KVCl2F2 in Cmmm, (021) surface, from the bulk band edges
functional: ML-r2SCAN+U
E<sub>vac</sub> − E<sub>VBM</sub>: 6.23 eV

Ge<sub>34</sub>S<sub>55</sub>Te<sub>11</sub> glass
functional: an ML model of a learned potential
density (d): 3.12 g/cm^3

Ga<sub>2</sub>PoSi (110) surface in No. 122
functional: ML-r2SCAN+rVV10
E<sub>vac</sub> − E<sub>VBM</sub>: 4.72 eV

cubic KCl(100) with a cubic AlAs(100) overlayer, lattice match 3
functional: ML-r2SCAN+rVV10 with HSE06 band edges
valence-band offset (AlAs minus KCl): 3.72 eV

monolayer α-In2Se3 (tetrahedral In down) on TaS2
functional: ML-r2SCAN+rVV10
unrelaxed work of separation W<sub>sep</sub>: 0.25 J/m²

GaHfNTa in No. 186
functional: ML-DFT (r2SCAN)
bulk modulus B<sub>0</sub>: 194 GPa

Ni<sub>3</sub>Zr gate on a-HfO<sub>2</sub>, with 4.5 O/nm² at the interface
functional: ML-DFT (r2SCAN)
remark: a learned potential made the glass
unrelaxed work of separation: 3.65 J/m²

tetragonal HgCdTe<sub>2</sub>(100) [zincblende (110)] with a cubic PbS(110) overlayer
functional: ML-r2SCAN+rVV10 with HSE06 band edges
valence-band offset (PbS minus HgCdTe<sub>2</sub>): 0.07 eV

H<sub>2</sub>InNb<sub>10</sub>Sn<sub>7</sub>V<sub>14</sub> (221) surface in No. 65
functional: ML-DFT (r2SCAN)
γ<sub>surf</sub>: 1.86 J/m²

H<sub>10</sub>Mg<sub>3</sub>Rb<sub>4</sub> in No. 64
functional: ML-DFT (r2SCAN)
ε<sub>s</sub>: 8.0

Be<sub>4</sub>Cu<sub>3</sub>O<sub>6</sub>Se in No. 229
functional: ML-r2SCAN+U
bulk modulus B<sub>0</sub>: 175 GPa

TiSi<sub>2</sub>(021) (Cmcm)/cubic InP(110) junction
functional: ML-r2SCAN+rVV10
remark: this method failed a lab check
work of interfacial separation: 1.23 J/m²

CuInO<sub>5</sub>V in No. 62, neutral missing Cu atom (Va<sub>Cu</sub>), under copper-rich conditions
functional: ML-DFT (r2SCAN)
formation enthalpy: 3.26 eV

Cr(110) on CeO2(110) (fluorite structure)
functional: ML-r2SCAN+rVV10 with HSE06 band edges
n-type Schottky barrier: 0.51 eV

a-Sc<sub>0.7</sub>Hf<sub>0.3</sub>O<sub>1.65</sub>/1L-MoS<sub>2</sub> stack
functional: ML-r2SCAN with hybrid band edges
remark: a learned potential made the glass; this method failed a lab check
electron tunneling barrier: 2.67 eV

BL PbBi<sub>2</sub>Te<sub>2</sub>S<sub>2</sub>
functional: ML-r2SCAN+rVV10
remark: this method failed a lab check
interlayer separation energy: 0.291 J/m²

Rb6Ag3Nb2SbTe8Se4 in Fddd
functional: ML-r2SCAN+rVV10
E<sub>form</sub>: -0.78 eV/atom

AgCeNaSe<sub>3</sub> in No. 11
functional: ML-r2SCAN+rVV10
bulk modulus B<sub>0</sub>: 35.5 GPa

Sr3Li8Co3Ge5 in P-42m
functional: ML-r2SCAN+rVV10
bulk modulus B<sub>0</sub>: 43.0 GPa

AsLaO<sub>4</sub> in No. 180, missing La atom (v<sub>La</sub>)
functional: ML-DD-RSH-CAM
remark: further charges may be stable
charge-state transition level (+/0) referenced to the VBM: 2.52 eV

La8Zn3C7N21O in P4/nmm
functional: ML-DFT (r2SCAN)
remark: without LO-TO splitting
maximum zone-center phonon frequency (no LO-TO splitting): 2078 cm⁻¹

amorphous SiO2/HfO2 with an oxide layer of 75% Ga and 25% Sc
functional: ML-DFT (r2SCAN)
remark: a learned potential made the glass; this method failed a lab check; the HfO2 is largely crystalline
shift in threshold voltage: 0.048 V

Cu3VTe2S2 in P21/c
functional: ML-r2SCAN+rVV10
r2SCAN-BTE orientationally averaged lattice thermal conductivity at 300 K in the isotopically pure limit: 5.0 W/m·K

ErTl<sub>3</sub> (111) surface in No. 221
functional: ML-DFT (r2SCAN)
workfunction: 3.83 eV

Re in No. 194, Ga in dilute solid solution
functional: ML-DFT (r2SCAN)
enthalpy of dissolution of the solute from its elemental form: 0.36 eV

K<sub>8</sub>Nb<sub>4</sub>O<sub>24</sub>Os<sub>3</sub>Ta in No. 123
functional: ML-DFT (r2SCAN)
G: 125 GPa

FrNiBr3 in P63/mmc
functional: ML-r2SCAN+U+rVV10
electron effective mass: 9.1 mₑ

Ca9Bi2Te6W9Se18 in C2, (001) surface
functional: ML-r2SCAN+rVV10
E<sub>vac</sub> − E<sub>VBM</sub>: 4.55 eV

Be<sub>3</sub>H<sub>2</sub>Si<sub>4</sub> (011) surface in No. 15
functional: ML-DFT (r2SCAN)
γ<sub>surf</sub>: 0.78 J/m²

Ge<sub>24</sub>S<sub>45</sub>Te<sub>31</sub> glass
functional: ML-r2SCAN+rVV10
remark: a learned potential made the glass
mass per unit volume: 3.84 g/cm^3

Be<sub>2</sub>N<sub>5</sub>SbSi<sub>2</sub> (001) surface in No. 20
functional: ML-DFT (r2SCAN)
E<sub>vac</sub> − E<sub>VBM</sub>: 4.81 eV

I<sub>3</sub>Li<sub>6</sub>N in No. 87
functional: ML-DFT (r2SCAN)
bulk modulus B<sub>0</sub>: 23.1 GPa